Rb4Mg3CdSb4 (space group P-1) by ML-r2SCAN and r2SCAN+rVV10 → static dielectric constant 12
film of Al3Sc(111) on rock salt-type SrO(001) by ML-r2SCAN+rVV10 (remark: this method failed a lab check) → work of separation 0.9 J/m²
Cr7Mo (space group No. 215), (210) facet by ML-DFT (r2SCAN) → surface energy 2.8 J/m2
NiTiTe4 (space group P4/nbm), (201) surface by ML-RPBE → adsorption energy of H by RPBE 0.3 eV
Co (space group Cmce), dilute B solute on Co's site by ML-r2SCAN+rVV10 → heat of solution from its element 0.5 eV
SrYGa3O7 (space group No. 35), (111) facet by ML-r2SCAN+rVV10 → surface energy 1.4 J/m2
NdPO4 (space group I41/amd), Mn on Nd's site by ML-r2SCAN with HSE06 band edges (remark: further charges may be stable; 4f levels left out) → transition level above valence band (0/-1) 1.8 eV
non-crystalline TiSiOxNy (Ti:Si = 58:42, O:N = 75:25) by ML-r2SCAN with HSE06's shift (remark: a learned potential made the glass; this method failed a lab check) → estimated Tauc gap 3.5 eV
CsCaP3O9 (space group P-4b2), (111) surface, from the bulk band edges by ML-hybrid DFT (HSE06) → ionization energy 8.3 eV
Cu9Co7 (space group Pm-3m) by ML-DFT-PBEsol → phonon-limited resistivity at 300 K 3.6 μΩ cm
Rb6Cd3AsP7 (space group No. 60) by ML-DFT (r2SCAN) → static dielectric constant 11
Na2LiY3S6 (space group C2/m) by ML-DFT (r2SCAN) → hole mass 1.1 m_e
TiGe6NbMoF24 (space group No. 2), (010) facet, from the bulk band edges by ML-r2SCAN+U+rVV10 → ionization energy 6.8 eV
LaMgCuIn (space group No. 216) by ML-DFT (r2SCAN) → shear modulus 25 GPa
Mg2CuAuAs2 (space group Pm) by ML-DFT (r2SCAN) → plasma frequency 0.9 eV
Cu12Al3Ge (space group P4/mmm), (114) surface by ML-DFT (r2SCAN) → work function 4.8 eV
BaMg2Ga2N4 (space group No. 8), temp. 300 K by ML-DFT (r2SCAN) → isotopically pure lattice thermal conductivity 10 W/(m K)
B15H13N3O2 (space group No. 2) by ML-r2SCAN+rVV10 → mean electron effective mass 7 m_e
Ho(OH)2Cl (space group No. 11) by ML-r2SCAN+rVV10 and HSE06 → static dielectric constant 9
AlN/In0.0625Al0.25Ga0.6875N heterojunction on a (10−10) GaN substrate by ML-HSE06 + SOC (remark: this method failed a lab check) → hole barrier from the first layer into the second -0.5 eV
VCo7S16 (space group No. 187) by ML-HSE06+D3 → estimated band gap 0.0 eV
cubic Y3Al5O12(110) grown on cubic SrZrO3(110) by ML-r2SCAN+rVV10 (remark: this method failed a lab check) → work of separation 2.4 J/m²
GaIn2P3 (space group No. 44), temperature: 300 by ML-DFT (r2SCAN) → mean lattice thermal conductivity with one isotope of each element at 300 K by the Boltzmann equation in r2SCAN 50 W/(m K)
PdSi–AlP(110) interface by ML-r2SCAN with HSE06 band edges (remark: this method failed a lab check) → electron barrier 0.9 eV